## monoclinic B<sub>2</sub>CuO<sub>6</sub>Sr<sub>2</sub> (No. 12)
ML-r2SCAN results
CBM effective mass: 7.8 m_e

## Os(0001)/wolframite-type InTaO<sub>4</sub>(−111) stack
ML-r2SCAN+rVV10 results
remark: this method failed a lab check
interfacial work of separation: 1.72 J/m2

## tetragonal O<sub>2</sub>Pd<sub>3</sub>Zn (No. 123)
ML-r2SCAN results
predicted E<sub>g</sub>: 0.00 eV

## triclinic H<sub>4</sub>O<sub>5</sub>RbSb (No. 2)
ML-r2SCAN results
bulk modulus: 30.3 GPa

## monoclinic Br<sub>6</sub>CoHgRh (No. 12)
ML-HSE06 results
clamped-ion dielectric permittivity ε(∞): 4.71

## Sc<sub>2</sub>Se<sub>3</sub> bilayer (space group No. 2)
ML-r2SCAN+rVV10 results
remark: this method failed a lab check
work of adhesion: 0.291 J/m2

## rhombohedral AgLuTe<sub>2</sub> (No. 166), at 300 kelvin
ML-r2SCAN results
κ<sub>L</sub> (isotopically pure): 0.81 W m⁻¹ K⁻¹

## rhombohedral Ba<sub>2</sub>La<sub>2</sub>MnMo<sub>2</sub>O<sub>12</sub> (No. 166)
ML-r2SCAN+U results
hole effective mass m<sub>p</sub>*: 4.1 m_e

## monolayer ZrSe<sub>2</sub> in contact with TaSe<sub>2</sub>
ML-r2SCAN+rVV10 with HSE06 band edges results
remark: this method failed a lab check
φ<sub>Bn</sub>: 0.64 eV

## amorphous Ga4Al3Se87S6
ML-r2SCAN with HSE06's shift results
remark: a learned potential made the glass; this method failed a lab check
predicted optical band gap E<sub>g</sub> from the Tauc plot: 1.41 eV

## Y2Sc3Fe10O10 (R-3m)
ML-r2SCAN results
shear modulus G: 79 GPa

## rhombohedral HNiO<sub>4</sub>V (No. 148)
ML-r2SCAN and HSE06 results
clamped-ion dielectric permittivity ε(∞): 3.79